Surrogate-model predictions

According to surrogate r²SCAN+rVV10, cubic LaMg₃ (111) grown on trigonal La₂O₃ (0001) (remark: this method failed a lab check: work of separation) has a work per unit area to separate the interface into two free surfaces of 0.95 J/m2.

At the surrogate r²SCAN+rVV10 level, orthorhombic Cr₃C₂ (001) grown on tetragonal CuAlTe₂ (001) (remark: this method failed a lab check: work of separation) shows a work per unit area to separate the interface into two free surfaces of 2.05 J/m2.

According to surrogate r²SCAN+rVV10, hexagonal YCo₅ (101̄0) grown on tetragonal MoB (001) has a work per unit area to separate the interface into two free surfaces of 4.52 J/m2.

At the surrogate r²SCAN+rVV10 level, hexagonal RhTe (101̄0) grown on hexagonal YSi₂ (112̄0) shows a work per unit area to separate the interface into two free surfaces of 1.32 J/m2.

According to surrogate r²SCAN+rVV10, P-62m Pd2Si(0001) on Fm-3m Pd(100) has a work per unit area to separate the interface into two free surfaces of 3.56 J/m2.

According to surrogate r²SCAN+rVV10, a film of Sr (111) on LiGaO₂ (100) (β-NaFeO2 type) (remark: this method failed a lab check: a work of adhesion's change between two substrates) has a reversible work per unit area to separate the interface into two free surfaces of 2.27 J/m2.

According to surrogate r²SCAN+rVV10, P42/n Hf3Ge(100) on Pnma IrGe(001) has a work per unit area to separate the interface into two free surfaces of 4.41 J/m2.

According to surrogate r²SCAN+rVV10, I41/amd ScPO4(100) on Fm-3m K2Te(111) has a work per unit area to separate the interface into two free surfaces of 0.28 J/m2.